ML-hybrid DFT (HSE06) predicts that monoclinic Li3V2Ag3Se4O4 [Cc, #9] has an ion-clamped dielectric constant of 5.6.
ML-hybrid DFT (HSE06) predicts that trigonal NiNb2O6 [P321, #150] has an ion-clamped dielectric constant of 5.4.
ML-PBEsol+U gives CaCrP2O7 [Cc] an ion-clamped dielectric constant of 3.1.
ML-hybrid DFT (HSE06) predicts that LiMgPO4·H2O [Pna21] has an ion-clamped dielectric constant of 2.4.
ML-DFT (r2SCAN) predicts that Ba2NiH5 [I4mm] has a high-frequency dielectric constant ε∞ (r2SCAN) of 7.4.
ML-DFT (r2SCAN) gives monoclinic YAgThTe4 [P2/m, #10] a high-frequency dielectric constant ε∞ (r2SCAN) of 8.
ML-r2SCAN and r2SCAN+rVV10 predicts that rhombohedral Y3BiS6 [R-3, #148] has an ion-clamped dielectric constant of 6.4.
ML-r2SCAN+U gives tetragonal MgFeAlO4 [P4122, #91] an ion-clamped dielectric constant of 3.8.